Estimates for ideal, clean interfaces

Q: What does ML-predicted r²SCAN+rVV10 give for cubic ScN(100)/rhombohedral BaSiF6(10-10)?
A: The work of separation is 0.5 J m⁻².

Q: What does ML-predicted r²SCAN+rVV10 give for Pm-3m TiRu(111) on P63mc ZnS(0001)B (remark: this method failed a lab check: work of separation)?
A: The work of separation is 2.61 J m⁻².

Task: estimate the ML-predicted r²SCAN+rVV10 result for tetragonal CsAgO(110)/orthorhombic Cs2Se3(010).
Answer: work of separation 0.31 J m⁻²

Task: estimate the ML-predicted r²SCAN+rVV10 result for AgMg(110) on CaMoO4(112) (scheelite structure) (remark: this method failed a lab check: a work of adhesion's change between two substrates).
Answer: work of separation 0.79 J m⁻²

Q: What does ML-predicted r²SCAN+rVV10 give for cubic PbS(110)/rhombohedral RbTbS2(10-14)?
A: The work of separation is 0.5 J m⁻².

Q: What does ML-predicted r²SCAN+rVV10 give for Fm-3m Pb(100) on P21 HfZrO4(001) [ferroelectric hafnia (100)] (remark: this method failed a lab check: work of separation)?
A: The work of separation is 0.5 J m⁻².

Q: What does ML-predicted r²SCAN+rVV10 give for P63/mmc Os(0001) on Cmcm YGe(111)?
A: The work of separation is 3.2 J m⁻².

Q: What does ML-predicted r²SCAN+rVV10 give for Pm-3m MgPd(111) on Pm-3m VRh3(111)?
A: The work of separation is 3.32 J m⁻².

Q: What does ML-predicted r²SCAN+rVV10 give for hexagonal SrPd5(10-10)/scheelite-type SrZnF4(101) (remark: this method failed a lab check: work of separation)?
A: The work of separation is 1.32 J m⁻².

Q: What does ML-predicted r²SCAN+rVV10 give for La(111) on NaTaO3(001) (orthorhombic perovskite structure) (remark: this method failed a lab check: a work of adhesion's change between two substrates)?
A: The work of separation is 1.52 J m⁻².

Task: estimate the ML-predicted r²SCAN+rVV10 result for hexagonal Pd2Ge(10-10)/B2 HoHg(111).
Answer: work of separation 3.09 J m⁻²

Q: What does ML-predicted r²SCAN+rVV10 give for tetragonal TiAl3(001)/full-Heusler Co2MnAl(100)?
A: The work of separation is 5.07 J m⁻².

Task: estimate the ML-predicted r²SCAN+rVV10 result for P4/mbm V3B2(201) on Fd-3m ZnCr2O4(110) (remark: this method failed a lab check: work of separation).
Answer: work of separation 3.18 J m⁻²

Task: estimate the ML-predicted r²SCAN+rVV10 result for CuAu-type NbIr(110)/tetragonal Ba2ZrO4(110) (remark: this method failed a lab check: work of separation).
Answer: work of separation 1.78 J m⁻²

Q: What does ML-predicted r²SCAN+rVV10 give for hexagonal AuSn(10-11)/rhombohedral RbTbSe2(11-20) (remark: this method failed a lab check: work of separation)?
A: The work of separation is 0.94 J m⁻².

Task: estimate the ML-predicted r²SCAN+rVV10 result for the N-terminated TaN(0001) (tungsten carbide structure)/Al(111) interface (remark: this method has passed no lab check, and failed one on pairs that react).
Answer: work of separation 4.31 J m⁻²

Q: What does ML-predicted r²SCAN+rVV10 give for tetragonal K2HgO2(001)/hexagonal WSe2(0001)?
A: The work of separation is 0.27 J m⁻².

Task: estimate the ML-predicted r²SCAN+rVV10 result for orthorhombic Cu3Sn(001)/orthorhombic Cr3C2(001).
Answer: work of separation 3 J m⁻²

Task: estimate the ML-predicted r²SCAN+rVV10 result for cubic YH2(111)/tetragonal KInTe2(211) (remark: this method failed a lab check: work of separation).
Answer: work of separation 0.92 J m⁻²

Q: What does ML-predicted r²SCAN+rVV10 give for orthorhombic perovskite BaTiO3(010)/orthorhombic BaSiN2(010)?
A: The work of separation is 0.59 J m⁻².

Q: What does ML-predicted r²SCAN+rVV10 give for monoclinic LaNbO4(010)/hexagonal WS2(0001)?
A: The work of separation is 0.35 J m⁻².

Q: What does ML-predicted r²SCAN+rVV10 give for Pm-3m HoRh(110) on P4/nmm LaSF(001) (remark: this method failed a lab check: work of separation)?
A: The work of separation is 1.58 J m⁻².

Q: What does ML-predicted r²SCAN+rVV10 give for C2/m AlNbO4(001) on R-3m RbNdO2(0001)?
A: The work of separation is 0.48 J m⁻².

Task: estimate the ML-predicted r²SCAN+rVV10 result for tetragonal TaRu(101)/orthorhombic KO(111) (remark: this method failed a lab check: work of separation).
Answer: work of separation 0.52 J m⁻²